Estimated by a model fitted to DFT

At the ML-estimated r2SCAN+rVV10 level, Na<sub>2</sub>S(111) grown on InS(101) shows a work of interfacial separation of 0.54 J/m².
According to ML-estimated r2SCAN+rVV10, Ag(110) grown on KPrO<sub>2</sub>(0001) (remark: this method failed a lab check: work of separation) has a work of interfacial separation of 0.45 J/m².